Q: What does ML-r2SCAN+rVV10 give for the rhenium(10-10)–single-layer α-In₂Se₃ (tetrahedral indium down) interface?
A: The unrelaxed work of adhesion is 4.63 J/m^2.

Task: estimate the ML-r2SCAN+U+rVV10 and HSE06 result for RbCrV2O7 in P21/c.
Answer: electronic dielectric constant 4.00

Task: estimate the ML-r²SCAN result for 4H-SiC(000-1) covered by Sc₃Si₅.
Answer: interfacial energy σ 1.30 J/m^2

Task: estimate the ML-r²SCAN result for Mg₃Zn₁₅InGa₁₁O₃₆ in Pm, #6 (temperature: 300).
Answer: direction-averaged phonon thermal conductivity of the isotopically pure crystal at room temperature from the Boltzmann transport equation with r2SCAN 15.4 W m-1 K-1

Task: estimate the ML-r2SCAN+rVV10 with HSE06 band edges result for the nickel monoaluminide (110)/yttrium orthoaluminate (001) (orthorhombic perovskite structure) interface.
Answer: n-SBH 3.33 eV

Q: What does ML-r²SCAN give for the Ba₅Sb₂O₂(010) surface in Ima2, #46?
A: The γ_surf is 0.48 J/m^2.

Task: estimate the ML-r²SCAN result for the YSbO₄(1-11) surface in P-1, #2 (from the bulk band edges).
Answer: ionization energy 7.34 eV

Q: What does ML-r2SCAN+rVV10 with HSE06 band edges give for the osmium(0001)/sodium fluoride (001) (rock salt structure) interface?
A: The n-SBH is 4.84 eV.

Task: estimate the ML-r2SCAN+rVV10 with HSE06 band edges result for tungsten diselenide (0001) [P6₃/mmc] covered by titanium disilicide (111) [Fddd] (remark: this method failed a lab check).
Answer: n-SBH 0.74 eV

Task: estimate the ML-r2SCAN+rVV10 with HSE06 band edges result for Cmce BaB2Se6(001) on I4/mmm Na2HgO2(110).
Answer: valence-band offset (BaB₂Se₆ minus Na₂HgO₂) 0.23 eV

Q: What does ML-r²SCAN give for the (21-31) surface of UGa2 in P6/mmm?
A: The γ_surf is 1.38 J/m^2.

Q: What does ML-r2SCAN+rVV10 give for the (10-1) surface plane of ZnGeAs₂ (zinc germanium arsenide) in P1, #1?
A: The γ_surf is 0.85 J/m^2.

Task: estimate the ML-r²SCAN result for WRuSn intermetallic in F-43m, #216.
Answer: static dielectric constant 43.7

Q: What does ML-r²SCAN give for largely disordered CuHf on top of a-ZrO₂ (remark: a learned potential made the glass)?
A: The unrelaxed W_sep is 4.25 J/m^2.

Task: estimate the ML-r²SCAN result for the strontium beryllium oxide SrBe₄O₅ in P2₁/c, #14.
Answer: average linear thermal expansion coefficient at room temperature 7.9 10⁻⁶/K

Q: What does ML-r²SCAN give for Sr4Se3S in P2/c?
A: The effective mass (holes) is 0.84 m_0.